Estimated by a model fitted to DFT

At the ML-predicted HSE06 level, a complex of lanthanum at a hafnium site and tellurium on the oxygen site in m-HfO2 shows a binding energy (positive if they attract) (La_Hf(-1) + Te_O(+2) → La_Hf–Te_O(+1)) of 1.19 eV.
According to estimated HSE06, Bi on C's site next to interstitial F in 4H-SiC (P63mc) has a binding energy (positive if they attract) (Bi_C(+1) + F_i(+1) → Bi_C–F_i(+2)) of 0.5 eV.